Hg0.1875Cd0.8125S/AlAs0.5625Sb0.4375 on InP(001); ML-HSE06 with spin–orbit coupling (remark: this method failed a lab check); hole barrier from the first layer into the second: -1.25 eV
junction between In$_{0.25}$Ga$_{0.75}$As and In$_{0.25}$Al$_{0.75}$As grown on GaSb(001); ML-HSE06 with spin–orbit coupling (remark: this method failed a lab check); hole barrier from the first layer into the second: 0.39 eV